Rough figures, taken from calculations and perturbed at random

approximate HSE06 run on rutile TiO2 in P42/mnm, Mg-on-Ti substitution and F at a site normally held by O on neighbouring sites (remark: sensitive to the host's soft mode; the host may rearrange around F_O–Mg_Ti(+1)) finished: binding energy (positive if they attract) (Fermi level at the host's own trapped hole's level) = 0.58 eV